Surrogate-model predictions

{"compound": "P4/nmm HfSiS(001) on Pm-3m ScPd3(110)", "method": "estimated r²SCAN+rVV10", "work of separation per unit area [J m-2]": 1.62}
{"compound": "ytterbium (100) [Fm-3m] with a divanadium carbide (110) [Pbcn] overlayer", "method": "estimated r²SCAN+rVV10", "work of separation per unit area [J m-2]": 2.55}
{"compound": "lead sulfide (100) [Fm-3m] with a CuRhO₂ (01-12) [R-3m] overlayer", "method": "estimated r²SCAN+rVV10", "work of separation per unit area [J m-2]": 1.29}
{"compound": "rhodium (111)/rhodium silicide (110) (FeSi structure)", "method": "estimated r²SCAN+rVV10", "remark": "this method has passed no lab check, and failed one on pairs that react", "interface separation energy [J m-2]": 4.02}
{"compound": "bismuth stannate (110) [Fd-3m] with a Cu₂SiSe₃ (010) [Cc] overlayer", "method": "estimated r²SCAN+rVV10", "work of separation per unit area [J m-2]": 0.92}
{"compound": "magnesium ditelluride (100) [Pa-3] with a lead telluride (100) [Fm-3m] overlayer", "method": "estimated r²SCAN+rVV10", "work of separation per unit area [J m-2]": 0.34}
{"compound": "Rh(111) on MgSiN2(100) (β-NaFeO2 structure)", "method": "estimated r²SCAN+rVV10", "remark": "this method failed its lab check", "interface separation energy [J m-2]": 2.61}
{"compound": "scandium trialuminide (100) [Pm-3m] with a tungsten carbide (11-20) [P-6m2] overlayer", "method": "estimated r²SCAN+rVV10", "work of separation per unit area [J m-2]": 3.58}
{"compound": "Pd₃Sn (110) [Pm-3m] with a SrPd₂ (110) [Fd-3m] overlayer", "method": "estimated r²SCAN+rVV10", "work of separation per unit area [J m-2]": 3.16}
{"compound": "iridium (110) [Fm-3m] with a Nb₃B₄ (101) [Immm] overlayer", "method": "estimated r²SCAN+rVV10", "work of separation per unit area [J m-2]": 5.54}
{"compound": "strontium selenide (100) [Fm-3m] with an ytterbium (111) [Fm-3m] overlayer", "method": "estimated r²SCAN+rVV10", "remark": "this method failed a lab check: work of separation", "work of separation per unit area [J m-2]": 0.76}
{"compound": "R-3m KHoS2(10-11) on Pnma YF3(111)", "method": "estimated r²SCAN+rVV10", "work of separation per unit area [J m-2]": 0.88}
{"compound": "Hf₂Ge (112) [I4/mcm] with a Ti₃InN (111) [Pm-3m] overlayer", "method": "estimated r²SCAN+rVV10", "work of separation per unit area [J m-2]": 3.52}
{"compound": "P4/mmm MnAl(001) on Pnma Sb2S3(101)", "method": "estimated r²SCAN+rVV10", "remark": "this method failed a lab check: work of separation", "work of separation per unit area [J m-2]": 2.33}
{"compound": "Pm-3m Pd3Sn(111) on Fd-3m MgAl2O4(111)", "method": "estimated r²SCAN+rVV10", "remark": "this method failed a lab check: work of separation", "work of separation per unit area [J m-2]": 2.26}
{"compound": "magnesium bromide (0001) [P-3m1] with a MgAg (111) [Pm-3m] overlayer", "method": "estimated r²SCAN+rVV10", "remark": "this method failed a lab check: work of separation", "work of separation per unit area [J m-2]": 0.21}
{"compound": "tin telluride (100) [Fm-3m] with a LaMg₂ (111) [Fd-3m] overlayer", "method": "estimated r²SCAN+rVV10", "remark": "this method failed a lab check: work of separation", "work of separation per unit area [J m-2]": 1.83}
{"compound": "iron diarsenide (101) [Pnnm] with a potassium bismuth sulfide (10-14) [R-3m] overlayer", "method": "estimated r²SCAN+rVV10", "work of separation per unit area [J m-2]": 0.97}
{"compound": "scandium tantalate (11-1) [P2/c] with a Mo₃Ga (100) [Pm-3n] overlayer", "method": "estimated r²SCAN+rVV10", "remark": "this method failed a lab check: work of separation", "work of separation per unit area [J m-2]": 1.55}
{"compound": "CaMg₂Bi₂ (10-11) [P-3m1] with a tantalum diarsenide (20-1) [C2/m] overlayer", "method": "estimated r²SCAN+rVV10", "remark": "this method failed a lab check: work of separation", "work of separation per unit area [J m-2]": 0.8}
{"compound": "P-31m SrSb2O6(10-11) on R-3 MgTiO3(01-12)", "method": "estimated r²SCAN+rVV10", "work of separation per unit area [J m-2]": 0.98}
{"compound": "calcium metaniobate (010) [Pbcn] with an indium (101) [I4/mmm] overlayer", "method": "estimated r²SCAN+rVV10", "remark": "this method failed a lab check: work of separation", "work of separation per unit area [J m-2]": 0.51}
{"compound": "P63/mmc Zr3Al3C5(0001) on Pbcn W2C(101)", "method": "estimated r²SCAN+rVV10", "work of separation per unit area [J m-2]": 3.58}
{"compound": "Pm-3m VIr3(110) on F-43m Li2AgSb(110)", "method": "estimated r²SCAN+rVV10", "remark": "this method failed a lab check: work of separation", "work of separation per unit area [J m-2]": 3.02}
{"compound": "Ge₄As₂Te₇ (0001) [R-3m] with a terbium arsenide (100) [Fm-3m] overlayer", "method": "estimated r²SCAN+rVV10", "remark": "this method failed a lab check: work of separation", "work of separation per unit area [J m-2]": 0.44}
{"compound": "Nb₃Pt (111) [Pm-3n] with a Nb₃Te (111) [Pm-3n] overlayer", "method": "estimated r²SCAN+rVV10", "work of separation per unit area [J m-2]": 4.97}
{"compound": "manganese telluride (10-12) [P6₃/mmc] with a dicobalt boride (211) [I4/mcm] overlayer", "method": "estimated r²SCAN+rVV10", "remark": "this method failed a lab check: work of separation", "work of separation per unit area [J m-2]": 1.72}
{"compound": "Pm-3m KMgF3(100) on P63/mmc CuScO2(11-20)", "method": "estimated r²SCAN+rVV10", "work of separation per unit area [J m-2]": 1.07}
{"compound": "I-4 Zr3Te(101) on Fm-3m LiF(100)", "method": "estimated r²SCAN+rVV10", "remark": "this method failed a lab check: work of separation", "work of separation per unit area [J m-2]": 0.43}
{"compound": "alumina (11-23) [R-3c] with a boron suboxide (01-12) [R-3m] overlayer", "method": "estimated r²SCAN+rVV10", "work of separation per unit area [J m-2]": 1.8}
{"compound": "AlGaN₂ (010) [Pmc2₁] [wurtzite (10-10)] with a NdZn (110) [Pm-3m] overlayer", "method": "estimated r²SCAN+rVV10", "remark": "this method failed a lab check: work of separation", "work of separation per unit area [J m-2]": 2.3}
{"compound": "Ni₃Ge (100) [Pm-3m] with a FeCo (110) [Pm-3m] overlayer", "method": "estimated r²SCAN+rVV10", "work of separation per unit area [J m-2]": 4.61}